Machine-learning estimates, not calculations

At the surrogate HSE06 level, C on Hf's site next to interstitial Be in monoclinic HfO2 (P21/c) shows an association energy for (C_{Hf}-Be_{i})^2- from C_{Hf}^2- + Be_{i}^0 (positive means attraction) of 3.54 eV. According to estimated HSE06, interstitial N (N_{i}) diffusion in β-Ga2O3 (neutral) has a migration barrier of 1.3 eV. At the ML-HSE06 level, the Be–Hf complex (Be_{Al}–Hf_{Al}) in alpha-Al2O3 (R-3c) shows an association energy for (Be_{Al}-Hf_{Al})^2+ from Be_{Al}^+ + Hf_{Al}^+ (positive means attraction) of 0.04 eV. At the ML-predicted HSE06 level, the Ga–Cu complex (Ga_{Hf}–Cu_{i}) in ordered Hf0.5Zr0.5O2 (Pc) (an ordered alloy) (remark: shallow levels aren't counted) shows a (0/2−) CTL below the CBM of 0.7 eV. At the surrogate HSE06 level, Sn migration by the vacancy mechanism in Ge (Fd-3m) (diamond-cubic, on Ge's site, paired with a vacancy of Ge, charge +1) shows a migration barrier of 1.18 eV. At the surrogate HSE06 level, Mo on Si's site next to interstitial Cu in 4H-SiC (P63mc) (remark: shallow levels aren't counted) shows a (3+/2+) CTL above the VBM of 0.2 eV. According to ML-estimated HSE06, B on Si's site next to Sn on Hf's site in HfSiO4 (I41/amd) has an association energy for (B_{Si}-Sn_{Hf})^- from B_{Si}^- + Sn_{Hf}^0 (positive means attraction) of 0.16 eV. At the surrogate HSE06 level, the F–Na complex (F_{i}–Na_{i}) in diamond cubic Si (Fd-3m) shows an association energy for (F_{i}-Na_{i})^2+ from F_{i}^+ + Na_{i}^+ (positive means attraction) of -0.15 eV. According to estimated HSE06, the Ga–Zr complex (Ga_{O}–Zr_{In}) in bixbyite In2O3 has an association energy for (Ga_{O}-Zr_{In})^4+ from Ga_{O}^3+ + Zr_{In}^+ (positive means attraction) of -1.02 eV. According to ML-estimated r2SCAN, the K–vacancy pair moving on the B sublattice in zincblende BN (-5 charge state) has a migration barrier of 3.49 eV. At the ML-HSE06 level, Cl on N's site next to Cu on Ga's site in wurtzite GaN (P63mc) shows an association energy for Fermi level at the valence band maximum (positive means attraction) of 1.09 eV. According to ML-estimated HSE06, Ge on Si's site next to Sr on Si's site in α-quartz SiO2 (P3221) (remark: shallow levels aren't counted) has a (2+/+) CTL above the VBM of 0.49 eV. According to surrogate HSE06, the La–Cr complex (La_{Zr}–Cr_{i}) in monoclinic ZrO2 has an association energy for (La_{Zr}-Cr_{i})^3+ from La_{Zr}^0 + Cr_{i}^3+ (positive means attraction) of 0.49 eV.